Q: What does ML-HSE06 give for the V_{Ti} defect in Cu₂TiSe₃ [No. 12] (remark: further charges may be stable)?
A: The charge-state transition level (−/0) referenced to the VBM is 0.06 eV.

Task: estimate the ML-r2SCAN with HSE06 band edges result for the N_{O} defect in Ca₃ZrSi₂O₉ [No. 14] (remark: further charges may be stable).
Answer: charge-state transition level (−/0) referenced to the VBM 2.21 eV

Task: estimate the ML-r2SCAN+rVV10 with HSE06 band edges result for the V_{Y} defect in Sr₂Y₅ScTe₃S₈ [No. 63] (remark: further charges may be stable).
Answer: charge-state transition level (−/0) referenced to the VBM 0.37 eV

Q: What does ML-HSE06 give for the B_{In} defect in ZrAuIn [No. 216] (remark: further charges may be stable)?
A: The charge-state transition level (−/0) referenced to the VBM is 0.65 eV.

Task: estimate the ML-r2SCAN+rVV10 with HSE06 band edges result for the N_{P} defect in ordered AlAs₀.₅P₀.₅ [No. 122] (remark: further charges may be stable).
Answer: charge-state transition level (−/0) referenced to the VBM 2.24 eV

Q: What does ML-DD-RSH-CAM give for the P_{O} defect in ordered AgIn₀.₅Al₀.₅O₂ [No. 164] (remark: further charges may be stable)?
A: The charge-state transition level (−/0) referenced to the VBM is 2.16 eV.

Q: What does ML-HSE06 give for Nb on W's site in WOBr4 [I4] (remark: further charges may be stable)?
A: The charge-state transition level (−/0) referenced to the VBM is 0.68 eV.

Q: What does ML-DD-RSH-CAM give for the Zr_{H} defect in Gd₂H₄S [No. 166] (remark: further charges may be stable)?
A: The charge-state transition level (−/0) referenced to the VBM is 2.24 eV.